Estimated by a model fitted to DFT

ML-estimated r²SCAN+rVV10 run on HfTe₂ (0001) grown on Cs₂TeBr₆ (111) (remark: this method failed a lab check: work of separation) finished: separation work = 0.25 J/m^2
ML-estimated r²SCAN+rVV10 run on Ir(111) on Y-ended YB2(11−21) (aluminium diboride structure) (remark: this method has passed no lab check, and failed one on pairs that react) finished: ideal work of separation (W_sep) = 3.48 J/m^2
ML-estimated r²SCAN+rVV10 run on LaGa₂ (101̄2) grown on CdSnAs₂ (110) (remark: this method failed a lab check: work of separation) finished: separation work = 1.92 J/m^2
ML-estimated r²SCAN+rVV10 run on P3121 Se(10-10) on I-42d AgAlTe2(101) finished: separation work = 0.21 J/m^2
ML-estimated r²SCAN+rVV10 run on SiS₂ (100) grown on Y₂Si₂O₇ (110) finished: separation work = 0.22 J/m^2
ML-estimated r²SCAN+rVV10 run on La (001)/C-terminated antiperovskite-type Ti₃AlC (001) interface (remark: this method has passed no lab check, and failed one on pairs that react) finished: ideal work of separation (W_sep) = 2.08 J/m^2
ML-estimated r²SCAN+rVV10 run on Ce₂N₂Se (011̄1) grown on tetragonal BaTiO₃ (100) finished: separation work = 1.7 J/m^2
ML-estimated r²SCAN+rVV10 run on Ta₂GaC (0001) grown on Pt₂Te₃ (0001) finished: separation work = 2.14 J/m^2
ML-estimated r²SCAN+rVV10 run on NiSb (0001) grown on Hf₃Al₃C₅ (0001) finished: separation work = 3.58 J/m^2
ML-estimated r²SCAN+rVV10 run on Ru (0001) grown on Ba₂PbO₄ (110) (remark: this method failed a lab check: work of separation) finished: separation work = 2.46 J/m^2
ML-estimated r²SCAN+rVV10 run on P63/mmc AuSn(10-10) on Pmc21 AlInN2(010) [wurtzite (10-10)] (remark: this method failed a lab check: work of separation) finished: separation work = 1.86 J/m^2
ML-estimated r²SCAN+rVV10 run on Ti₅Se₄ (100) grown on LaBi (100) finished: separation work = 0.52 J/m^2